Estimates for ideal, clean interfaces

Q: What does surrogate r2SCAN+rVV10 give for a Na(100) (Im-3m)/Ir2P(100) (Fm-3m) stack?
A: The work of separation is 1.9 J m⁻².

Q: What does surrogate r2SCAN+rVV10 give for P-31c Ti3O(10-10) on P-1 Ca2V2O7(100) (remark: this method failed a lab check: work of separation)?
A: The work of separation is 3.14 J m⁻².